crystal & symmetry & case & method & remark & result \\
\hline
amorphous Mo58B24Nb13W5 & - & - & ML-DFT (r2SCAN) & a learned potential made the glass; the modulus is about 15% above a fully relaxed glass's & Young's modulus E 215 GPa \\
RuAsS₆ & R32 & - & ML-DFT (r2SCAN) & - & bulk elastic modulus 30.3 GPa \\
PtSb on H-terminated diamond(111) & - & - & ML-r2SCAN with HSE06 band edges & this method failed a lab check & barrier height ΦBn 4.87 eV \\
Bi2SiO5 & Cmc21 & Mg on Bi's site, in the growth that favours it most & ML-r2SCAN with HSE06 band edges & further charges may be stable & defect formation energy with EF halfway between the VBM and CBM 1.27 eV \\
Na impurity in Al at T = 450 K & - & - & ML-DFT (r2SCAN) & - & Gibbs energy of GB segregation -0.84 eV \\
amorphous La18Ge4S78 & - & - & ML-r2SCAN+D3 & a learned potential made the glass & estimated band gap Eg excluding band-tail states 1.99 eV \\
BaTaCu₆ & P4/mmm & - & ML-DFT (r2SCAN) & - & modulus of rigidity (G) 27.5 GPa \\
melt-quenched amorphous Hf₁₉.₂Y₁₁.₆Al₅.₄O₆₃.₈ & - & - & ML-DFT (r2SCAN) & a learned potential made the glass & static dielectric constant 17.8 \\
TiRuGe & Pnma & - & ML-DFT (r2SCAN) & - & modulus of rigidity (G) 67 GPa \\
Ba₅Sc₂Si₂P₄N₄ & Cm & - & ML-DFT (r2SCAN) & - & total (electronic + ionic) dielectric constant 18.9 \\
Ca₂La₂MgGe₃O₁₂ & P1 & - & ML-DFT (r2SCAN) & - & E_f -2.82 eV/atom \\
Tl₂NGdHBr₅ & Amm2 & - & ML-hybrid DFT (HSE06) & - & estimated bandgap 3.67 eV \\